Approximate values from a learned model for real and hypothetical materials:

- In0.625Ga0.375As0.5625Sb0.4375/In0.875Al0.125As on In0.1875Al0.8125Sb(001): ML-HSE06 + spin-orbit coupling (remark: this method failed a lab check) hole barrier from the first layer into the second 0.29 eV
- interface of Ga0.1875In0.8125As with Al0.9375In0.0625As, strained to In0.5625Al0.4375P (001): ML-HSE06 + spin-orbit coupling (remark: this method failed a lab check) hole barrier from the first layer into the second 0.74 eV
- interface of In0.1875Ga0.8125P0.8125Sb0.1875 with Si0.1875Ge0.6875Sn0.125, strained to GaAs (001): ML-HSE06 + spin-orbit coupling (remark: this method failed a lab check) hole barrier from the first layer into the second -0.68 eV
- Zn0.6875Cd0.3125Se/Zn0.3125Cd0.5625Mg0.125S on Zn0.5625Cd0.4375Se0.75Te0.25(001): ML-HSE06 + spin-orbit coupling (remark: this method failed a lab check) hole barrier from the first layer into the second 0.57 eV